Machine-learning estimates, not calculations

Calculations on YbIn (111) (Pm3̄m) grown on cesium oxide (0001) (R3̄m) with ML-r2SCAN+rVV10 (remark: this method failed a lab check: work of separation) yield an ideal work of separation of 0.49 J/m2.
Calculations on pentatantalum trisilicide (110) (I4/mcm) grown on cobalt monogermanide (100) (C2/m) with ML-r2SCAN+rVV10 yield an ideal work of separation of 4.13 J/m2.
Calculations on PtIn₂ (111) (Fm3̄m) grown on KNdS₂ (101̄1) (R3̄m) with ML-r2SCAN+rVV10 (remark: this method failed a lab check: work of separation) yield an ideal work of separation of 0.58 J/m2.
Calculations on P4/nmm Ta2Se(001) on Fm-3m HfN(100) with ML-r2SCAN+rVV10 yield an ideal work of separation of 1.18 J/m2.
With ML-r2SCAN+rVV10, we obtain for cadmium metaarsenate (101̄1) (P3̄1m) grown on Te₃SeO₈ (001) (P1̄) an ideal work of separation of 0.65 J/m2.
With ML-r2SCAN+rVV10, we obtain for molybdenum (110) (Im3̄m) grown on terbium arsenide (100) (Fm3̄m) an ideal work of separation of 2.56 J/m2.
With ML-r2SCAN+rVV10, we obtain for Hf₃AlN (001) (Cmcm) grown on zirconium monosilicide (001) (Cmcm) an ideal work of separation of 2.84 J/m2.
Calculations on lead sulfide (110) (Fm3̄m) grown on magnesium aluminate (110) (Fd3̄m) with ML-r2SCAN+rVV10 yield an ideal work of separation of 0.87 J/m2.
With ML-r2SCAN+rVV10, we obtain for lithium (110) (Im3̄m) grown on Ta₃Al₂C (100) (P4₁32) an ideal work of separation of 2.48 J/m2.
Calculations on NbIr₃ (100) (Pm3̄m) grown on Zr₅Si₃ (101̄0) (P6₃/mcm) with ML-r2SCAN+rVV10 yield an ideal work of separation of 5.87 J/m2.
Calculations on platinum silicide (101) (Pnma) grown on copper gallium oxide (011̄2) (R3̄m) with ML-r2SCAN+rVV10 (remark: this method failed a lab check: work of separation) yield an ideal work of separation of 1.18 J/m2.
With ML-r2SCAN+rVV10, we obtain for F-43m AlP(110) on P21/c Bi2O3(010) an ideal work of separation of 0.8 J/m2.
With ML-r2SCAN+rVV10, we obtain for Mo₂GaC (101̄0) (P6₃/mmc) grown on ScPdSb (100) (F4̄3m) (remark: this method failed a lab check: work of separation) an ideal work of separation of 1.62 J/m2.
With ML-r2SCAN+rVV10, we obtain for barium tritelluride (100) (P4̄2₁m) grown on potassium telluride (110) (Fm3̄m) an ideal work of separation of 0.45 J/m2.
With ML-r2SCAN+rVV10, we obtain for titanium (101̄0) (P6₃/mmc) grown on barium hydride bromide (001) (P4/nmm) (remark: this method failed a lab check: work of separation) an ideal work of separation of 0.88 J/m2.
Calculations on copper tantalum selenide (110) (P4̄3m) grown on lanthanum ferrite (100) (Pnma) with ML-r2SCAN+rVV10 yield an ideal work of separation of 0.82 J/m2.